Output of a DFT surrogate for materials that may not exist (not calculations)

Task: estimate the ML-r²SCAN result for KBrO₃ (No. 161).
Answer: elastic stiffness constant C44 14 GPa

Task: estimate the ML-r²SCAN result for CaCuScSeS₂ (No. 63).
Answer: energy spacing of the two uppermost valence bands 0.03 eV

Task: estimate the ML-r²SCAN result for YPtAl (No. 189).
Answer: characteristic Debye temperature Θ 264 K

Task: estimate the ML-r²SCAN result for Ba₃CuRu₂ (No. 72).
Answer: crystallographic density Dx 5.5 g/cc

Task: estimate the ML-r2SCAN shifted to the HSE06 gap + spin-orbit coupling result for ordered W₀.₂₅Mo₀.₇₅S₂ (No. 187).
Answer: index of refraction at 589 nm for light polarized perpendicular to the c-axis 4.7

Q: What does ML-r2SCAN+rVV10 give for SrAgSCl (No. 166)?
A: The mh* (ab plane) is 1.7 m₀.

Task: estimate the ML-r²SCAN result for Cs3TlNi2Te4 (Cmcm).
Answer: universal anisotropy index A^U 0.6

Q: What does ML-r²SCAN give for Pd5Ge9 (P4/n)?
A: The elastic stiffness constant C44 is 29 GPa.

Task: estimate the ML-r²SCAN result for SrRh2GeSi (I4mm).
Answer: ħω of the lowest plasmon 14 eV

Task: estimate the ML-r²SCAN result for AlSiAg8Sb9O29 (R3c).
Answer: polaron-renormalized electron effective mass 0.38 m₀

Q: What does ML-r²SCAN give for La₃Po₅ (No. 136)?
A: The characteristic Debye temperature Θ is 162 K.

Q: What does ML-r2SCAN shifted to the HSE06 gap give for BaMgNH (P-1)?
A: The optical anisotropy Δn in the long-wavelength limit is 0.09.

Task: estimate the ML-r²SCAN result for Sr₁₁CaGa₃P₃Ru₆ (No. 8).
Answer: imaginary part of the interband dielectric function at 0.75 eV 20

Task: estimate the ML-r2SCAN+rVV10 result for a-Ta₀.₅₇Ca₀.₂₃Al₀.₁₅Hf₀.₀₅O₁.₉₈ (remark: a learned potential made the glass).
Answer: bond length (mean) 2.07 Å

Q: What does ML-r2SCAN+U give for BiMnMoO₆ (No. 9)?
A: The phonon contribution to the Helmholtz free energy (T = 200 K) is 50 meV/atom.

Task: estimate the ML-r²SCAN result for Ba₃Y₁₂Zn₁₃Ga₄Pt₃ (No. 119).
Answer: ħω of the lowest plasmon 12 eV